Learned estimates of DFT results for known or invented materials

ML-r2SCAN+rVV10 predicts that Ba2Sr2Si2S9 (Fdd2) has a modulus of rigidity of 19.1 GPa. ML-r2SCAN predicts that Al2NPtTi3 (#227) has a modulus of rigidity of 127 GPa. ML-r2SCAN gives LiY6HfZr10N18 (P3m1) a modulus of rigidity of 148 GPa. ML-r2SCAN+rVV10 predicts that As4Sn2TeZn3 (#22) has a modulus of rigidity of 33.0 GPa. ML-r2SCAN+U predicts that Ca3Fe11O47P11 (#111) has a modulus of rigidity of 53 GPa. ML-r2SCAN predicts that Ca2La6Ir3 (P-62m) has a modulus of rigidity of 13.9 GPa. ML-r2SCAN predicts that Mg5Pd2Ga5 (C2/m) has a modulus of rigidity of 30.9 GPa. ML-r2SCAN+rVV10 predicts that B32FeMn7 (#166) has a modulus of rigidity of 230 GPa. ML-r2SCAN gives BiO3Sr (#14) a modulus of rigidity of 52 GPa. ML-PBEsol gives Nb5S4 (#87) a modulus of rigidity of 71 GPa. ML-r2SCAN predicts that AlO9Ta3 (#15) has a modulus of rigidity of 24.8 GPa. ML-r2SCAN+rVV10 gives K2Gd2Sb2S9 (C2/m) a modulus of rigidity of 15.7 GPa. ML-r2SCAN gives Ag2F4Zn (#227) a modulus of rigidity of 8.9 GPa. ML-r2SCAN gives ScSi20V2 (#227) a modulus of rigidity of 71 GPa. ML-r2SCAN predicts that As2CrMnZn (#119) has a modulus of rigidity of 22.5 GPa. ML-r2SCAN predicts that ordered Ba0.4Sr0.1Ca0.5 (#123) has a modulus of rigidity of 7.0 GPa. ML-r2SCAN gives Na10O3Cl4 (I4/mmm) a modulus of rigidity of 22.5 GPa. ML-r2SCAN+rVV10 gives CsLiPbS2 (#12) a modulus of rigidity of 10.2 GPa. ML-r2SCAN gives NiSiAsP2 (Pm-3m) a modulus of rigidity of 53 GPa. ML-r2SCAN gives O20Si3Ta7 (#99) a modulus of rigidity of 102 GPa. ML-r2SCAN gives NbRhTa4 (#65) a modulus of rigidity of 90 GPa. ML-r2SCAN predicts that Mn3N4 (P63/m) has a modulus of rigidity of 44.0 GPa. ML-r2SCAN+rVV10 gives BiGe6Rb2Se18Tl (#2) a modulus of rigidity of 8.6 GPa. ML-r2SCAN+rVV10 predicts that selenium monosulfide (#19) has a modulus of rigidity of 6.9 GPa.